| Compound | Symmetry | System | Theory | Remark | Result |
|---|---|---|---|---|---|
| orthorhombic Cu3Ge(001)/orthorhombic InSbS3(001) | - | - | ML-r²SCAN+rVV10 with HSE06 band edges | this method failed a lab check | Schottky barrier Φn 0.32 eV |
| Pt3Rh | #140 | V_{Pt}^× defect, in the platinum-rich limit | ML-r²SCAN | - | E_form 0.97 eV |
| NiGe on AlN(000-1) | - | - | ML-r²SCAN | - | interface energy 2.15 J m⁻² |
| Mn2HfBi6 | #12 | (001)-oriented surface | ML-r²SCAN | - | vacuum work function 4.20 eV |